Machine-learning estimates, not calculations

{"formula": "HfSiO4", "sg": "I41/amd", "case": "In_Hf-Re_Si complex", "xc": "ML-estimated HSE06", "binding energy (attraction positive) for In_Hf(-1) + Re_Si(+2) → In_Hf–Re_Si(+1) [eV]": 0.82}
{"formula": "alpha-quartz SiO2", "sg": "P3221", "case": "Ga substituting for Si with Re substituting for Si as its nearest neighbour", "xc": "ML-HSE06", "binding energy (attraction positive) for Ga_Si(-1) + Re_Si(-1) → Ga_Si–Re_Si(-2) [eV]": -0.69}
{"formula": "germanium", "case": "complex of beryllium on the germanium site and interstitial copper", "xc": "estimated HSE06", "complex binding energy with E_F at mid-gap [eV]": 0.77}
{"formula": "zinc-blende GaAs", "case": "nearest-neighbour configuration of a single Na atom replacing Ga and Ga substituting for As", "xc": "ML-estimated HSE06", "pair binding energy at total charge -2 [eV]": 0.54}
{"formula": "cubic BAs", "case": "vacancy on the B sublattice and the O_i defect side by side", "xc": "surrogate HSE06", "fixed-charge binding energy for v_B(-1) + O_i(0) → v_B–O_i(-1) [eV]": 1.63}
{"formula": "wurtzite AlN", "sg": "P63mc", "case": "Mo_Al substitutional defect immediately neighbouring a single S atom replacing N", "xc": "surrogate HSE06", "pair binding energy for a Fermi level at the valence band's top [eV]": -1.71}
{"formula": "GaSb-I", "case": "N_Sb-Sn_Ga complex", "xc": "ML-estimated HSE06", "stabilization energy of the pair in N_Sb(0) + Sn_Ga(+1) + e⁻ → N_Sb–Sn_Ga(0) [eV]": 0.3}
{"formula": "bulk 2H-WS2", "case": "V_W defect with a single Ga atom replacing W as its nearest neighbour", "xc": "ML-predicted HSE06", "neutral complex dissociation energy [eV]": 1.13}
{"formula": "rutile TiO2", "sg": "P42/mnm", "case": "C_Ti substitutional defect and Cl on the O sublattice on neighbouring sites", "xc": "ML-estimated HSE06", "binding energy with the Fermi level at mid-gap [eV]": 1.03}
{"formula": "2H-MoS2", "sg": "P63/mmc", "case": "single Y atom replacing Mo paired with the F-on-S substitution at nearest-neighbour distance", "xc": "ML-estimated HSE06", "binding energy (positive if they attract) (between neutral defects) [eV]": 2.14}
{"formula": "c-BN", "case": "nearest-neighbour pair of one Ag atom in place of a host B atom and the C-on-B substitution", "xc": "ML-HSE06", "neutral-state association energy [eV]": 5.21}
{"formula": "o-HfO2", "sg": "Pca21", "case": "interstitial Cr paired with the N interstitial at nearest-neighbour distance", "xc": "surrogate HSE06", "pair binding energy at total charge -1 [eV]": 0.56}
{"formula": "sinoite (Si2N2O)", "case": "1NN complex of In substituting for Si with Te occupying one O site", "xc": "ML-estimated HSE06", "binding energy (attraction positive) for In_Si(-1) + Te_O(-2) → In_Si–Te_O(-3) [eV]": -0.59}
{"formula": "crystalline InGaZnO4, with Ga and Zn ordered in rows", "case": "nearest-neighbor pair of an extra, interstitial nitrogen atom and tungsten replacing an indium atom", "xc": "ML-predicted HSE06", "charge-conserving binding energy for W_In(+2) + N_i(-1) → W_In–N_i(+1) [eV]": 1.8}
{"formula": "bixbyite In2O3", "case": "Cl_i interstitial beside yttrium in place of one indium atom", "xc": "ML-estimated HSE06", "binding energy associated with Y_In(0) + Cl_i(+1) → Y_In–Cl_i(+1) [eV]": 0.26}
{"formula": "zinc-blende GaP", "sg": "F-43m", "case": "Na substituting for Ga adjacent to a vacancy left by a missing P atom", "xc": "surrogate HSE06", "binding energy of the complex formed via Na_Ga(0) + v_P(+1) → Na_Ga–v_P(+1) [eV]": 2.72}
{"formula": "fluorite CaF2", "case": "tungsten on the calcium site paired with a Cr_i interstitial", "xc": "ML-HSE06", "complex binding energy with E_F at the conduction band's bottom [eV]": 1.31}
{"formula": "diamond cubic Si", "case": "Pd on Si's site next to interstitial Cr", "xc": "surrogate HSE06", "binding energy for all-neutral constituents [eV]": 1.64}
{"formula": "ZrSiO4", "sg": "I41/amd", "case": "nearest-neighbour configuration of Y on the Si sublattice and Se substituting for O", "xc": "ML-predicted HSE06", "binding energy in the neutral charge state [eV]": 1.6}
{"formula": "HfZrO4", "sg": "Pc", "case": "complex of a Re_Hf substitution and titanium on the hafnium site, an ordered alloy", "xc": "surrogate HSE06", "defect-pair binding energy for Re_Hf(-3) + Ti_Hf(-2) → Re_Hf–Ti_Hf(-5) [eV]": -0.62}
{"formula": "α-Al2O3", "case": "Li at a site normally held by Al with the As-on-Al substitution as its nearest neighbour", "xc": "ML-HSE06", "pair binding energy (As_Al(-2) + Li_Al(-2) → As_Al–Li_Al(-4)) [eV]": -1.35}
{"formula": "wurtzite GaN", "sg": "P63mc", "case": "complex of an O_N substitution and Zr substituting for Ga", "xc": "surrogate HSE06", "binding energy when E_F lies at the conduction band's bottom [eV]": -0.15}
{"formula": "diamond", "case": "complex of Na at an interstitial site and B substituting for C at nearest-neighbour separation", "xc": "surrogate HSE06", "charge-conserving binding energy for B_C(-1) + Na_i(+1) → B_C–Na_i(0) [eV]": 1.25}
{"formula": "CuAu-I ordered InGaAs2", "sg": "P-4m2", "case": "first-neighbour pair formed by the S_As substitutional defect and an extra Ni atom between lattice sites, an ordered alloy", "xc": "ML-estimated HSE06", "binding energy (positive if they attract) (Fermi level at mid-gap) [eV]": 0.09}
{"formula": "rock-salt MgO", "case": "interstitial C next to interstitial Co", "xc": "ML-HSE06", "binding energy of the pair in charge state 0 [eV]": 1.51}
{"formula": "β-Si3N4", "case": "P_Si-N_i complex", "xc": "ML-HSE06", "binding energy (positive if they attract) (P_Si(+1) + N_i(-1) → P_Si–N_i(0)) [eV]": 1.53}
{"formula": "zinc-blende InP", "case": "complex of a Si atom occupying an In site and a C atom at an interstitial site", "xc": "estimated HSE06", "charge-conserving binding energy for Si_In(+1) + C_i(0) → Si_In–C_i(+1) [eV]": 0.76}
{"formula": "2H-WSe2", "sg": "P63/mmc", "case": "S on Se's site next to interstitial Na", "xc": "ML-HSE06", "binding energy of the +1 complex [eV]": -0.03}
{"formula": "bixbyite Sc2O3", "case": "vacancy of O next to interstitial Cr", "xc": "surrogate HSE06", "binding energy associated with v_O(0) + Cr_i(-1) → v_O–Cr_i(-1) [eV]": 1.4}
{"formula": "zinc-blende SiGe", "case": "substitutional Ga on the Si sublattice paired with Sc at a Si site, an ordered alloy", "xc": "ML-HSE06", "binding energy (positive if they attract) (Ga_Si(-1) + Sc_Si(-1) → Ga_Si–Sc_Si(-2)) [eV]": -0.31}
{"formula": "rhombohedral LaAlO3", "case": "C at an Al site paired with Zr in place of one La atom", "xc": "ML-predicted HSE06", "E_B (neutral) [eV]": 1.14}
{"formula": "wurtzite BeO", "case": "F_O substitution next to a Si_Be substitution", "xc": "ML-estimated HSE06", "binding energy (attraction positive) for F_O(+1) + Si_Be(0) → F_O–Si_Be(+1) [eV]": 1.46}